MgCaTe2 (space group R3m), Ca and Mg on each other's sites, charge: 0 | ML-r2SCAN+rVV10 | energy required to interchange two atoms on nearby lattice sites: 0.6 eV
TaGa2B2 (space group P4/mbm), Ga and Ta on each other's sites, charge: 0 | ML-r2SCAN meta-GGA | energy required to interchange two atoms on nearby lattice sites: 2.4 eV
Pd7Cu4Ag (space group C2/m), Cu and Pd on each other's sites, charge: 0 | ML-r2SCAN meta-GGA | energy required to interchange two atoms on nearby lattice sites: -0.1 eV
MnAu₂F₈ (space group #14), interchange of one Au atom and one Mn atom, charge: 0 | ML-r2SCAN meta-GGA | energy required to interchange two atoms on nearby lattice sites: 1.0 eV